Machine-learning estimates, not calculations

ML-estimated r2SCAN+rVV10 run on L21 Co2MnAl(100)/B2 VTc(110) finished: work of separation = 5 J/m²
ML-estimated r2SCAN+rVV10 run on hexagonal Sc5Si3(10-10)/cubic NaCl(110) (remark: this method failed a lab check: work of separation) finished: work of separation = 0.8 J/m²
ML-estimated r2SCAN+rVV10 run on tetragonal MoO2(100)/hexagonal Ti2AlC(0001) finished: work of separation = 4.34 J/m²
ML-estimated r2SCAN+rVV10 run on I41md NbP(001) on I4/mcm Cr5B3(001) finished: work of separation = 4.92 J/m²
ML-estimated r2SCAN+rVV10 run on hexagonal Zr5Al3C(10-10)/cubic RuS2(100) (remark: this method failed a lab check: work of separation) finished: work of separation = 2.97 J/m²
ML-estimated r2SCAN+rVV10 run on tetragonal RbN3(001)/cubic CoO(100) finished: work of separation = 0.6 J/m²
ML-estimated r2SCAN+rVV10 run on L21 Co2FeAl(111)/rock-salt KH(100) (remark: this method failed a lab check: work of separation) finished: work of separation = 1.06 J/m²
ML-estimated r2SCAN+rVV10 run on cubic Li2Te(111)/hexagonal LaBr3(10-10) finished: work of separation = 0.3 J/m²
ML-estimated r2SCAN+rVV10 run on cubic SrMg(100)/tetragonal Cs2HgO2(001) (remark: this method failed a lab check: work of separation) finished: work of separation = 1.01 J/m²
ML-estimated r2SCAN+rVV10 run on hexagonal Nb2GaC(0001)/monoclinic MoO2(010) finished: work of separation = 3.69 J/m²
ML-estimated r2SCAN+rVV10 run on orthorhombic Nb2C(100)/rhombohedral NaLuS2(0001) (remark: this method failed a lab check: work of separation) finished: work of separation = 1.27 J/m²
ML-estimated r2SCAN+rVV10 run on cubic YZn(110)/orthorhombic Zr2Se(100) finished: work of separation = 1.88 J/m²